Estimates only: a machine-learned model predicted what each named method would give, and no value below is a calculation or measurement. Some random noise has been added.

At the ML-predicted HSE06 level, the interstitial trapping energy (energy before capture minus energy after, neutral charge states throughout) for the defect in Si made by adding an interstitial Pd atom to a complex of one vacancy and three Se on adjoining lattice sites is 1.6 eV.
Our ML-predicted r2SCAN estimate of the segregation energy (final minus initial energy as the dopant leaves the semiconductor interior for the best interface site) for Sn at a site normally held by Si placed at the LaCu2-on-Si(111) interface (remark: an idealized interface) is about -1.0 eV.
For the TiN(001)/Mo-terminated Mo2B(001) boundary decorated with N at a dose of 3.3e14 cm^-2 (remark: not checked against measurements), the ML-predicted r2SCAN interfacial work of separation (both surfaces relaxed, impurity retained by the one that binds it more strongly) is 1.03 J/m^2.
Evaluating the relaxed work of separation (cost per unit area of detaching the film, with the impurity on the more favourable face) for a layer of Mo(110) on a substrate of Nb2O5(111) with 1.2e15 atoms/cm² of Si sandwiched between them (remark: not checked against measurements) with ML-predicted r2SCAN gives about 0.5 J/m^2.
For the Pb(111)/NaCl(001) boundary decorated with 5.6e14 atoms/cm² of P (remark: not checked against measurements), the relaxed separation work at the ML-predicted r2SCAN level of theory is 0.0 J/m^2.
Based on ML-predicted r²SCAN+rVV10, the work of separation for a film of Sn(100) on YF3(010) with S at a coverage of 0.75 ML at the interface (remark: this method failed a lab check: a work of adhesion's change between two substrates) is estimated at 0.5 J/m^2.
In ML-predicted HSE06, the interstitial trapping energy (energy before capture minus energy after, neutral charge states throughout) associated with the PV complex in Ge with one Zn atom in an interstitial position attached is 4.80 eV.
The segregation energy (dopant energy at the best interface site minus that inside the semiconductor) that ML-predicted r2SCAN assigns to one vanadium atom in an interstitial position located at the Si(110)/HfW2 boundary (remark: an idealized interface) is -3.1 eV.
For the (Al_Si–In_Si) defect complex in Si, the binding energy of the complex for neutral pair from neutral constituents (positive means attraction) at the ML-predicted HSE06 level of theory is 0.4 eV.
ML-predicted r2SCAN puts the dopant segregation energy for one Ru atom in an interstitial position at the interface that Ge(111) forms with Na (remark: an idealized interface) at -0.91 eV.
